Note: every value here is a machine-learned estimate of the named method's result; none was calculated or measured. Some random noise has been added.

For the Zr_i defect and the Au_Ge substitutional defect side by side in SiGe, ordered as zinc blende (the real alloy is random), the association energy (energy released on pairing, with all species neutral) expected from ML-HSE06 is about 1.7 eV.
Note on a pair of adjacent defects in SiGe, ordered as zinc blende (the real alloy is random) comprising Cd on the Si sublattice and the Ni_Si substitutional defect: neutral-pair binding energy with ML-HSE06 is 0.1 eV.
When S at a site normally held by Si with interstitial Al as its nearest neighbour in SiGe, ordered as zinc blende (the real alloy is random) is treated with ML-HSE06, the complex binding energy (sum of the two neutral formation energies minus that of the neutral pair) is 2.73 eV.
The ML-HSE06 prediction for the interstitial detachment energy (cost of moving the added interstitial far from the cluster, all species neutral) of silicon containing interstitial Ag attached to the vacancy-dopant cluster Se4V is 1.7 eV.
For reference, the ML-HSE06 pair stabilization energy (energy saved by combining two neutral defects into a neutral complex) for the Mo_i defect and one Sc atom in place of a host Si atom in adjacent positions in the silicon lattice is about 2.08 eV.
With exchange and correlation described by ML-HSE06, the trap binding energy (last interstitial only, all species neutral, positive if trapped) for the Na_i defect added to a vacant site bordered by four S in substitutional positions in Ge (Fd-3m) is 1.8 eV.
For the complex formed when the N_i defect joins a vacant site bordered by one S in substitutional positions in silicon (remark: all defects neutral), the incremental interstitial binding energy at the ML-HSE06 level of theory is 4.5 eV.
The ML-HSE06 functional places the binding energy (cost of moving the two defects far apart, all species neutral) for one B atom in an interstitial position as a nearest neighbour of the Al_i defect in Ge at 1.8 eV.
Question: For germanium with a substitutional S atom sitting right next to a single Ru interstitial, what is the neutral-pair binding energy (positive when the pair is more stable than its separate neutral parts) in ML-HSE06? Answer: about 1.91 eV.
The binding energy (separated minus paired, all defects neutral) obtained with ML-HSE06 for the Zr_i defect paired with the Ba-on-Si substitution at nearest-neighbour distance in silicon is about 2.92 eV.
